Machine-learning estimates for materials that may not exist (not calculations)

Crystal, Space group, Case, Theory, Result
CdO₃Sr₂, "R3̄, #148", -, ML-r²SCAN, r2SCAN-BTE orientationally averaged lattice thermal conductivity at room temperature in the isotopically pure limit 4.3 W/m·K
Li₄NbO₄, "I4/m, #87", T = 300 K, ML-r²SCAN, lattice thermal conductivity κ_pure of isotopically pure material 7.7 W/m·K
BNbO₄, "I4̄, #82", -, ML-r²SCAN, r2SCAN-BTE orientationally averaged lattice thermal conductivity at room temperature in the isotopically pure limit 6.3 W/m·K
Zn2AlO2Sb, Cmc21, at 300 K, ML-r²SCAN, lattice thermal conductivity κ_pure of isotopically pure material 4.2 W/m·K
Ca₄Hf₃O₁₂Ti, "R3̄, #148", temperature: 300, ML-r2SCAN+rVV10, r2SCAN-BTE orientationally averaged lattice thermal conductivity at room temperature in the isotopically pure limit 4.8 W/m·K
S₁₂Si₃Y₂Zn₃, "P2₁/m, #11", T = 300 K, ML-r2SCAN+rVV10, lattice thermal conductivity κ_pure of isotopically pure material 1.76 W/m·K
Be₃Dy₆Ga₅Gd₉S₃₃, "P6₃, #173", T = 300 K, ML-r²SCAN, lattice thermal conductivity κ_pure of isotopically pure material 1.10 W/m·K
S₂TeZn₃, "Fdd2, #43", temperature: 300, ML-r2SCAN+rVV10, r2SCAN-BTE orientationally averaged lattice thermal conductivity at room temperature in the isotopically pure limit 11.4 W/m·K
SnGeTeS, Pmn21, temperature: 300, ML-r2SCAN+rVV10, r2SCAN-BTE orientationally averaged lattice thermal conductivity at room temperature in the isotopically pure limit 1.95 W/m·K
Cs₄CuIr₂P₅Te₃Ti, "P4₂/mmc, #131", -, ML-r²SCAN, r2SCAN-BTE orientationally averaged lattice thermal conductivity at room temperature in the isotopically pure limit 0.70 W/m·K
Ge₂MoS₁₄Si₂W, "P1̄, #2", -, ML-r2SCAN+rVV10, r2SCAN-BTE orientationally averaged lattice thermal conductivity at room temperature in the isotopically pure limit 2.66 W/m·K
MgCaO2, Cmcm, at 300 K, ML-r2SCAN+U, lattice thermal conductivity κ_pure of isotopically pure material 14.9 W/m·K